# Approximate values from a learned model for known or invented materials

Compound & Space group & Case & Method & Remark & Result \\
\hline
Ba4Al6O13 & C2 & - & ML-r2SCAN & without LO-TO splitting & highest-frequency Γ mode without LO–TO splitting 898 cm⁻¹ \\
SiO2(101) [I-42d]/tetragonal BaTiO3(100) heterojunction & - & - & ML-r²SCAN+rVV10 with HSE06 band edges & - & valence band offset (SiO2 relative to BaTiO3) -1.91 eV \\
amorphous S66In8Ge5Se21 & - & - & ML-r²SCAN+rVV10 & a learned potential made the glass & per-atom formation energy -0.07 eV/atom \\
Pb2ZnS3 & Fdd2 & - & ML-r2SCAN & - & hole effective mass 0.56 m0 \\
BaSrBiSbO6 & P-1 & - & ML-r2SCAN & - & ε(0) 29.7 \\
Fe16Ni7Pt & Pmm2 & - & ML-r2SCAN & - & estimated VBM–CBM gap 0.00 eV \\
TaMgTe5 (2L) & - & - & ML-r²SCAN+rVV10 & this method failed a lab check & work of adhesion 0.334 J m-2 \\
Ra6Ta2V4O21 & C2/c & - & ML-r²SCAN+U & - & modulus of rigidity 28.2 GPa \\
Ag2NpI6 & P-31m & - & ML-r²SCAN+rVV10 & - & ΔHf -0.72 eV/atom \\
C10H24N2NiO6 & C2 & - & ML-r²SCAN+rVV10 & - & conduction-band effective mass 29 m0 \\
Pt10Au3Te17 & P-1 & (001)-oriented surface & ML-RPBE & - & RPBE adsorption energy of H 0.11 eV \\
La2AlGa3Te9 & P2/m & - & ML-r²SCAN+rVV10 & without LO-TO splitting & highest-frequency Γ mode without LO–TO splitting 320 cm⁻¹ \\